# Estimates from a network trained on simulations (not calculations)

When Os$_3$Ni on a HfO$_2$ substrate is calculated with ML-r²SCAN (remark: a learned potential made the glass), the rigid work of separation is 2.2 J/m².

When Sr$_3$Sn on a HfSiO$_4$ substrate, interfacial oxygen 2 nm⁻² is calculated with ML-r²SCAN (remark: a learned potential made the glass), the rigid work of separation is 2.5 J/m².

We ran ML-r²SCAN on largely disordered AuTi on an Al$_2$O$_3$ substrate, interfacial oxygen 7 nm⁻² (remark: a learned potential made the glass) and found that its rigid work of separation is 3.0 J/m².

When crystalline NbVN$_2$ on a HfSiO$_4$ substrate is calculated with ML-r²SCAN (remark: a learned potential made the glass), the rigid work of separation is 1.2 J/m².

We ran ML-r²SCAN on crystalline Nb3HfN4 on amorphous ZrO2 (remark: a learned potential made the glass) and found that its rigid work of separation is 2.3 J/m².

When Ni$_3$Ta on a SiO$_2$ substrate is calculated with ML-r²SCAN (remark: a learned potential made the glass), the rigid work of separation is 0.9 J/m².

We ran ML-r²SCAN on Fe3Ir on amorphous ZrO2 (remark: a learned potential made the glass) and found that its rigid work of separation is 2.3 J/m².

We ran ML-r²SCAN on Au3Hf on amorphous HfO2 with 4.5 O/nm² between them (remark: a learned potential made the glass) and found that its rigid work of separation is 4.2 J/m².

When Y3W on amorphous Al2O3 is calculated with ML-r²SCAN (remark: a learned potential made the glass), the rigid work of separation is 3.6 J/m².

When Cd on a ZrO$_2$ substrate, interfacial oxygen 2 nm⁻² is calculated with ML-r²SCAN (remark: a learned potential made the glass), the rigid work of separation is 2.0 J/m².

We ran ML-r²SCAN on crystalline Hf$_3$SbC$_4$ on a ZrO$_2$ substrate, interfacial oxygen 4.5 nm⁻² (remark: a learned potential made the glass) and found that its rigid work of separation is 3.9 J/m².

We ran ML-r²SCAN on NiTl on amorphous HfO2 with 2 O/nm² between them (remark: a learned potential made the glass) and found that its rigid work of separation is 1.1 J/m².